Estimated by a model fitted to DFT

| Formula | Functional | Remark | Work of separation [J/m2] |
|---|---|---|---|
| R-3m KPrO$_{2}$(10-14) deposited on F-43m ScNiBi(110) | ML-r²SCAN+rVV10 | - | 0.75 |
| Fm-3m RbCl(100) deposited on P6$_{3}$/mmc BaAgP(10-10) | ML-r²SCAN+rVV10 | - | 0.53 |
| Pa-3 CuS$_{2}$(100) deposited on P6/mmm NbAu$_{2}$(11-20) | ML-r²SCAN+rVV10 | - | 2.26 |
| Pm-3m TbHg(110) deposited on P-6m2 WC(10-11) | ML-r²SCAN+rVV10 | - | 3.22 |
| Pm-3n Nb$_{3}$Te(110) deposited on C2/m Hf$_{2}$Te(001) | ML-r²SCAN+rVV10 | - | 2.56 |
| C2/m Pt$_{3}$Si(10-1) deposited on P-4m2 AlInP$_{2}$(112) [zincblende (110)] | ML-r²SCAN+rVV10 | this method failed a lab check: work of separation | 2.2 |
| R-3c Ga$_{2}$O$_{3}$(01-12) deposited on Pmc2$_{1}$ AlGaN$_{2}$(100) [wurtzite (11-20)] | ML-r²SCAN+rVV10 | - | 3.64 |
| Fm-3m HfB$_{12}$(111) deposited on Pnma Ni$_{3}$B(010) | ML-r²SCAN+rVV10 | - | 5.76 |
| P-6m2 MoC(10-11) deposited on Pm-3m RuAl(111) | ML-r²SCAN+rVV10 | - | 5.14 |
| P-3m1 ZrS$_{2}$(0001) deposited on Pnma SrZnO$_{2}$(101) | ML-r²SCAN+rVV10 | - | 0.52 |
| P-3m1 BaMg$_{2}$As$_{2}$(0001) deposited on F-43m CuCl(100) | ML-r²SCAN+rVV10 | - | 1.06 |
| Pm-3m LaPb$_{3}$(111) deposited on P6$_{3}$/mmc La(0001) | ML-r²SCAN+rVV10 | - | 1.74 |